Estimates, from a fitted model

For each compound: ML-estimated ionization energy [eV]; ML-estimated thermal conductivity [W/(m K)]; ML-estimated high-frequency dielectric constant
Sn0.98Sb0.02S, 4.72 1.32 13.8
Cu3Fe2S4, 5.64 3.81 12.3
Ge0.9824Se0.75S0.25, 5.43 1.42 13.1
orthorhombic Ge2SO (Pnma), 5.83 2.38 8.0
Br2.94CCl0.06, 7.22 1.22 3.76
Cs3(Tl4Se3)2, 4.14 0.422 7.3
Re3Tc2Br20, 6.60 0.98 5.3
BaZn1.9Mg0.1P2, 4.52 1.85 10.5
Ge0.69Sn0.31Bi2Te4, 5.31 0.67 35.1
Ca3Sn0.98Rb0.02O, 3.28 1.67 14.7
Ca9Mg3MoAs3N7, 2.92 2.23 6.9
BaHg2As2, 4.36 1.30 14.7
SrC2S2O2 (R3c), 7.05 1.65 3.55
hexagonal SnCBr3H6O3 (P63/m), 6.83 0.96 3.13
Mg3Cd6Si3P10, 5.44 2.46 9.4
Sr6BiN3Cl6, 4.81 1.00 3.86
Tb5N8, 3.73 4.55 8.2
Zr2ZnTe4Se, 5.49 1.22 11.6
NiPS2.92Se0.08, 6.33 5.3 7.3
trigonal ZrSe0.9S1.1 (P-3m1), 6.54 6.5 8.8
Br6Cs2Se, 6.42 0.498 4.61
Kr0.92P0.08, 9.39 1.41 2.87
F, 11.58 2.33 2.24
Ga0.7In0.3Sb, 4.82 7.5 14.8
RbYbGaF6, 6.55 1.91 2.06
NSi0.77Ti0.23, 5.33 27.6 6.1
Ce2GaN3, 3.86 4.15 8.1
Na2HC2S2N2Cl, 6.96 1.37 2.96
ZrS1.55Se0.45, 6.76 6.1 8.2
PCl5, 8.01 1.23 3.29
MoIn3Sb3As2, 5.07 2.35 14.4
CH6NGeBr3, 6.24 0.96 3.23